formula, space group, method, formation energy per atom [eV/atom]
Mo2O6Pb, Fm-3m, ML-DFT-r2SCAN, -1.91